Throughout this document, values are a machine-learned model's estimates of what the named functional would produce, not calculations or measurements. Some random noise has been added.

For the nearest-neighbour configuration of Ba on the Zr sublattice and the Pd_Zr substitutional defect in zircon, ZrSiO4, the pair dissociation energy (energy needed to split the neutral pair into isolated neutral defects) at the surrogate HSE06 level of theory is 0.70 eV.
Entry for an empty Ga lattice site and substitutional Pd on the Ga site in adjacent positions in the zinc-blende GaSb lattice: surrogate HSE06 association energy (energy released on pairing, with all species neutral) = 0.0 eV.
The value we adopt for the surrogate HSE06 association energy (energy released on pairing, with all species neutral) of a complex of substitutional Re on the Ce site and the Au-on-Ce substitution at nearest-neighbour separation in CeO2 is 0.66 eV.
With exchange and correlation described by surrogate HSE06, the pair binding energy (energy of the isolated neutral defects minus that of the neutral pair) for an adsorbed vanadium atom adjacent to an extra Pt atom on the monolayer in monolayer MoSe2 is 2.2 eV.
The surrogate HSE06 data give the neutral-state binding energy for one Ta atom in an interstitial position paired with substitutional Re on the B site at nearest-neighbour distance in BN (F-43m) as 3.51 eV.
Surrogate HSE06 complex binding energy (sum of the two neutral formation energies minus that of the neutral pair) for the 1NN complex of Al at a site normally held by C with a single Cr interstitial in diamond: 6.1 eV.
For the 1NN complex of one Si atom in place of a host N atom with a single vanadium interstitial in cubic BN, we find the surrogate HSE06 binding energy (drop in energy from two distant neutral defects to one neutral pair) to be 4.83 eV.
According to surrogate HSE06, the pair binding strength (energy by which the neutral pair lies below its separate neutral constituents) for an added Cu atom on top of the layer immediately neighbouring Sb on the S sublattice in monolayer MoS2 equals about 1.2 eV.
In the surrogate HSE06 description of Ca on the Cd sublattice as a nearest neighbour of an empty Te lattice site in CdTe (F-43m), the pairing energy (isolated neutral defects minus neutral pair, positive if bound) is about 0.6 eV.
Question: For Hf substituting for Y and substitutional Bi on the O site side by side in bixbyite Y2O3, what is the neutral-state binding energy in surrogate HSE06? Answer: about 3.1 eV.
Within the surrogate HSE06 approximation, the pair stabilization energy (energy saved by combining two neutral defects into a neutral complex) for Re at a site normally held by Ti directly beside one S atom in place of a host O atom in rutile TiO2 takes the value 1.2 eV.
Going by surrogate HSE06, the defect-pair binding energy (all species neutral, positive for attraction) for the nearest-neighbour configuration of one Sb atom in place of a host Se atom and Zn on the W sublattice in monolayer WSe2 should be 1.4 eV.
At the surrogate HSE06 level, the defect-pair binding energy for one Cu atom in an interstitial position and the Ge_Si substitutional defect on neighbouring sites in α-quartz SiO2 (remark: all defects neutral) is 0.66 eV.
In the case of Ru at a site normally held by Zn directly beside an interstitial Pd atom in ZnO, the binding energy (drop in energy from two distant neutral defects to one neutral pair) from surrogate HSE06 is 1.3 eV.
